Predictions of a model fitted to DFT for real and hypothetical materials (not calculations)

- C2 Ni5Ge3(100) on R-3m LaCuO2(01-12): ML-r2SCAN+rVV10 with HSE06 band edges (remark: this method failed a lab check) barrier height Φ<sub>Bn</sub> 1.7 eV